Machine-learning estimates, not calculations

Compound, Space group, Case, Method, Remark, Result
θ-alumina, -, Si substitutional on Al paired with a Ta substitutional on Al (Si_Al–Ta_Al), ML-HSE06 hybrid DFT, shallow levels aren't counted, ε(3+/2+) − Ev 3.57 eV
4H-SiC, P63mc, "vanadium (V, which isn't a vacancy) on C's site next to interstitial F", ML-predicted HSE06 hybrid DFT, -, binding energy of the complex (> 0 is attractive) for (vanadium_C–F_i) (q = +1) from vanadium_C (q = +2) + F_i (q = -1) 2 eV